To the reader: each result here is what a machine-learned model estimates the named functional would give, not a calculation or measurement. Some random noise has been added.

As for CuZn(110) on ZrN(001) with an amount of S equivalent to 0.38 ML between them (remark: this method has passed no lab check, and failed one on pairs that react), the relaxed separation energy per unit area with ML-estimated r2SCAN+rVV10 comes out at 1.8 J m⁻².
Using ML-estimated DFT-r2SCAN, we find that the segregation energy per dopant atom for the Cu_i defect placed at the Ni3Ge-on-Si(110) interface (remark: an idealized interface) is about -1.4 eV.
As for substitutional C at the interface that Si(111) forms with Sb (arsenic type) (remark: an idealized interface), the interface segregation energy (lowest-energy interface site minus semiconductor bulk site) with ML-estimated DFT-r2SCAN comes out at 0.34 eV.
When the Ru(0001)-on-MoO2(-101) interface carrying 8.6e14 Al atoms per square centimetre (remark: this method has passed no lab check, and failed one on pairs that react) is treated with ML-estimated r2SCAN+rVV10, the relaxed adhesion energy (work per area to split the interface, minimized over which surface keeps the impurity) is about 2.52 J m⁻².
Result for B-ended HfB2(0001) coated with Cd(0001), with B impurities at 3.9e14 cm⁻² at the boundary (remark: not checked against measurements), ML-estimated DFT-r2SCAN level, relaxed work of separation (cost per unit area of detaching the film, with the impurity on the more favourable face): 0.57 J m⁻².
The ML-estimated DFT-HSE06 interstitial-to-cluster binding energy for S at an interstitial site attached to the vacancy-dopant cluster Se3V in diamond-cubic germanium (remark: all defects neutral) is 1.4 eV.
The ML-estimated DFT-r2SCAN prediction for the relaxed adhesion energy (work per area to split the interface, minimized over which surface keeps the impurity) of the Pd(111)/rutile-type TiO2(101) interface after the addition of 6.0e14 S atoms per square centimetre (remark: not checked against measurements) is about 0.11 J m⁻².
Method: ML-estimated DFT-HSE06; property: binding energy (positive if they attract) (between neutral defects); structure: Be_In–Br_O in bixbyite In2O3 (Ia-3); value: 3.9 eV.
The ML-estimated r2SCAN+rVV10 value of the impurity-modified work of separation for the interface between TiN(001) and CaF2(110) containing a sheet density of 6.0e14 O atoms per cm² (remark: this method failed a lab check: a work of adhesion's change between two substrates) is about 0.9 J m⁻².
If ML-estimated DFT-HSE06 is used for As_O–B_i in α-SnO, the resulting pairing energy (positive = bound) for neutral defects is 1.05 eV.
Note that the ML-estimated DFT-HSE06 binding energy (positive if they attract) (between neutral defects) for an As–Sb defect pair (As_N–Sb_N) in wurtzite AlN is 1.25 eV.
Density functional theory with ML-estimated DFT-r2SCAN puts the work of adhesion (energy per area to part the interface into relaxed surfaces, leaving the impurity where the energy is lower) for the Ru(0001)/NbC(001) interface after the addition of 1/2 ML of B (remark: not checked against measurements) at 3.4 J m⁻².
ML-estimated DFT-r2SCAN puts the dopant segregation energy (best interface site relative to the semiconductor interior, negative if the interface is preferred) for the Zr interstitial at the boundary between Ge(111) and a film of Sn (remark: an idealized interface) at -2.1 eV.
With exchange and correlation described by ML-estimated DFT-HSE06, the E_bind (neutral pair from neutral constituents, > 0 is attractive) for a Ni–vacancy defect pair (Ni_Si–V_Ge) in zinc-blende SiGe (F-43m, alloy in an ordered configuration) is about 1.4 eV.
The ML-estimated DFT-HSE06 result for the total cluster binding energy of the In2BiV cluster in diamond-cubic Ge (Fd-3m) (remark: all defects neutral) is 3.27 eV.
Turning to a defect pair of a S interstitial defect and Br at a substitutional site (S_i–Br_Ge) in α-Ge, the ML-estimated DFT-HSE06 association energy for neutral pair from neutral constituents (positive = bound) amounts to 1.95 eV.
Estimated relaxed work of separation for Pd(111) on La2O3(0001) with 13.1 Cl atoms per square nanometre where the two meet (remark: this method failed a lab check: a work of adhesion's change between two substrates) (ML-estimated r2SCAN+rVV10): 1.66 J m⁻².
For an interface between FeCo2Si (Heusler type) and Si(110) containing substitutional Te on the Si site (remark: an idealized interface), the segregation energy (energy change on moving the dopant from inside the semiconductor to its most stable interface site) expected from ML-estimated DFT-r2SCAN is -2.1 eV.
